# ML estimates for possibly hypothetical materials (not calculations)

Within ML-r2SCAN with HSE06 band edges, the F_i defect in AuYBaF8 (P4/mmm) (growth conditions most conducive to defect formation) (remark: further charges may be stable) is found to have a defect formation energy E^f for a mid-gap Fermi level of 1.03 eV.
The Sr_Ge defect in Sr2Ge3O8 (C2/m) (growth conditions most conducive to defect formation) was studied in ML-r2SCAN with HSE06 band edges (remark: further charges may be stable), where its defect formation energy E^f for a mid-gap Fermi level equals 3.90 eV.
Mn on Hf's site in Hf3O3N2 (Cm) (in the growth that favours it most) was studied in ML-r2SCAN with HSE06 band edges (remark: further charges may be stable), where its defect formation energy E^f for a mid-gap Fermi level equals 2.17 eV.
The Te_i defect in Ni3K2Te4 (P63/mmc) (growth conditions most conducive to defect formation) was studied in ML-r2SCAN+rVV10 with HSE06 band edges (remark: further charges may be stable), where its defect formation energy E^f for a mid-gap Fermi level equals 1.41 eV.
Within ML-r2SCAN+rVV10 with HSE06 band edges, a substitutional Gd impurity at the Ge site in GeInLaS4 (P21) (Δμ at the growth limit of lowest defect ΔHf) (remark: further charges may be stable) is found to have a defect formation energy E^f for a mid-gap Fermi level of 1.31 eV.
The Au_i defect in In2LiNaTeS3 (P-1) (growth conditions most conducive to defect formation) was studied in ML-r2SCAN+rVV10 with HSE06 band edges (remark: further charges may be stable), where its defect formation energy E^f for a mid-gap Fermi level equals 1.00 eV.
Within an ML model of the study of a defect (r2SCAN, against HSE06's band edges), the Tl_i defect in GaAg2TlSe4 (I-4) (remark: further charges may be stable) is found to have a defect formation energy at mid-gap under the most favorable growth conditions of 1.22 eV.
The Va_Cu defect in Cu4Sc4S7O (R3m) (growth conditions most conducive to defect formation) was studied in ML-r2SCAN+rVV10 with HSE06 band edges (remark: further charges may be stable), where its defect formation energy E^f for a mid-gap Fermi level equals -0.32 eV.
Within ML-r2SCAN with HSE06 band edges, H on O's site in InFeO3 (P63/mmc) (in the growth that favours it most) (remark: further charges may be stable) is found to have a defect formation energy E^f for a mid-gap Fermi level of 0.55 eV.
The N_Te defect in Si19Te8 (R3c) was studied in an ML model of the study of a defect (r2SCAN, against HSE06's band edges) (remark: further charges may be stable), where its defect formation energy at mid-gap under the most favorable growth conditions equals 2.89 eV.
Within ML-r2SCAN with HSE06 band edges, the Al_Si defect in TiRa2Si2O8 (P4bm) (growth conditions most conducive to defect formation) (remark: further charges may be stable) is found to have a defect formation energy E^f for a mid-gap Fermi level of 0.47 eV.
Within ML-r2SCAN with HSE06 band edges, Al vacancy in CdAlAsS (R3m) (in the growth that favours it most) (remark: further charges may be stable) is found to have a defect formation energy E^f for a mid-gap Fermi level of 3.36 eV.
Within ML-r2SCAN with HSE06 band edges, the H_i defect in PdS (P42/m) (growth conditions most conducive to defect formation) (remark: further charges may be stable) is found to have a defect formation energy E^f for a mid-gap Fermi level of 0.32 eV.
Within ML-r2SCAN with HSE06 band edges, the Cl_O defect in Rb2Ge4O7 (P-3m1) (growth conditions most conducive to defect formation) (remark: further charges may be stable) is found to have a defect formation energy E^f for a mid-gap Fermi level of 1.70 eV.
The Cu_Zn defect in Y2ZnO4 (Fd-3m) (growth conditions most conducive to defect formation) was studied in ML-r2SCAN with HSE06 band edges (remark: further charges may be stable), where its defect formation energy E^f for a mid-gap Fermi level equals 0.88 eV.
The C_i defect in Zn4Se3S (R3m) was studied in an ML model of the study of a defect (r2SCAN, against HSE06's band edges) (remark: further charges may be stable), where its defect formation energy at mid-gap under the most favorable growth conditions equals 5.05 eV.
Si on As's site in Ti2Ir2BiAs (Pm) (in the growth that favours it most) was studied in ML-r2SCAN with HSE06 band edges (remark: further charges may be stable), where its defect formation energy E^f for a mid-gap Fermi level equals -0.17 eV.
The Fe_Zn defect in SnZnFe2Se4 (I-4) (growth conditions most conducive to defect formation) was studied in ML-r2SCAN with HSE06 band edges (remark: further charges may be stable), where its defect formation energy E^f for a mid-gap Fermi level equals 0.13 eV.
Within an ML model of the study of a defect (r2SCAN+rVV10, against HSE06's band edges), the C_i defect in SnCdAsP (I212121) (remark: further charges may be stable) is found to have a defect formation energy at mid-gap under the most favorable growth conditions of 4.05 eV.
Within ML-r2SCAN with HSE06 band edges, the N_O defect in Hf2Nd2O5S2 (I4/mmm) (growth conditions most conducive to defect formation) (remark: further charges may be stable) is found to have a defect formation energy E^f for a mid-gap Fermi level of 0.47 eV.
The O_P defect in Mg3PN (P21/m) (growth conditions most conducive to defect formation) was studied in ML-r2SCAN with HSE06 band edges (remark: further charges may be stable), where its defect formation energy E^f for a mid-gap Fermi level equals 1.48 eV.
Within ML-r2SCAN+rVV10 with HSE06 band edges, the Si_As defect in BaAs2 (Pc) (growth conditions most conducive to defect formation) (remark: further charges may be stable) is found to have a defect formation energy E^f for a mid-gap Fermi level of 1.38 eV.
S on Sb's site in BaSb2 (Cc) (in the growth that favours it most) was studied in ML-r2SCAN with HSE06 band edges (remark: further charges may be stable), where its defect formation energy E^f for a mid-gap Fermi level equals 1.38 eV.
The H_i defect in BiYO3 (R3c) was studied in an ML model of the study of a defect (r2SCAN, against HSE06's band edges) (remark: further charges may be stable), where its defect formation energy at mid-gap under the most favorable growth conditions equals 0.70 eV.